Machine-learning estimates, not calculations

Task: estimate the ML-r²SCAN+rVV10 result for the orthorhombic TaB(111)/tetragonal PdHg(110) interface.
Answer: work of separation per unit area 2.8 J m⁻²

Q: What does ML-r²SCAN+rVV10 give for I41/amd YSi2(001) on Im-3m Mo(110)?
A: The work of separation per unit area is 4.03 J m⁻².

Q: What does ML-r²SCAN+rVV10 give for the tetragonal SrNb4O6(001)/cubic LiCl(100) interface (remark: this method failed a lab check: work of separation)?
A: The work of separation per unit area is 0.84 J m⁻².

Q: What does ML-r²SCAN+rVV10 give for the cubic CoSi2(111)/hexagonal Pm(0001) interface?
A: The work of separation per unit area is 4 J m⁻².